Estimated by a model fitted to DFT

Compound & Space group & System & Method & Remark & Result \\
\hline
rutile GeO2 & - & cadmium in place of one germanium atom paired with a cobalt atom at an interstitial site & surrogate HSE06 & shallow levels aren't counted & +1/0 transition level relative to the CBM (downward) 2.35 eV \\
2H-MoS2 & - & substitutional Sn on the Mo sublattice paired with a W atom occupying a Mo site & ML-predicted HSE06 & shallow levels aren't counted & 0/-1 level below the conduction band minimum 1.26 eV \\
rhombohedral LaAlO3 & - & one Cu atom in an interstitial position in the first coordination shell of substitutional Nb on the Al site & surrogate HSE06 & shallow levels aren't counted & transition level below conduction band (+2/+1) 1.22 eV \\
beta-Ga2O3 & C2/m & nearest-neighbor pair of titanium replacing a gallium atom and substitutional copper on the gallium sublattice & ML-predicted HSE06 & shallow levels aren't counted & CBM-referenced depth of ε(+1/0) 2.86 eV \\
4H-SiC & - & complex of Bi on the Si site and Ge replacing a Si atom & ML-estimated HSE06 & shallow levels aren't counted & ε(+1/-1) measured down from the conduction band edge 0.71 eV \\
monoclinic ZrO2 & P21/c & Ga on O's site next to Hf on Zr's site & estimated HSE06 & shallow levels aren't counted & charge transition level (+3/+1) below the conduction band minimum 2.45 eV \\
cubic Sc2O3 & - & interstitial sodium beside lanthanum substituting for scandium & ML-predicted HSE06 & shallow levels aren't counted & +2/+1 thermodynamic level below the CBM 5.43 eV \\
wurtzite ZnO & - & In_Zn substitutional defect and P at a site normally held by Zn side by side & ML-estimated HSE06 & shallow levels aren't counted & charge transition level (+4/+2) below the conduction band minimum 1.26 eV \\
cubic diamond (C) & - & Cl_i defect in the first coordination shell of substitutional Au on the C site & ML-predicted HSE06 & shallow levels aren't counted & -1/-2 thermodynamic level below the CBM 1.15 eV \\
polar orthorhombic HfO2 & - & interstitial Co in the first coordination shell of one Lu atom in place of a host Hf atom & ML-predicted HSE06 & shallow levels aren't counted & +2/+1 thermodynamic level below the CBM 4.34 eV \\
zinc-blende AlAs & - & Sr substituting for Al paired with F at an interstitial site at nearest-neighbour distance & ML-estimated HSE06 & shallow levels aren't counted & ε(0/-1) measured down from the conduction band edge 1.19 eV \\
3C-GaP & - & Ag on Ga's site next to interstitial Mn & ML-HSE06 & shallow levels aren't counted & 0/-1 level below the conduction band minimum 1.09 eV \\
c-BN & - & substitutional Na on the B site adjacent to Ca substituting for B & ML-HSE06 & shallow levels aren't counted & charge transition level (-2/-3) below the conduction band minimum 2.45 eV \\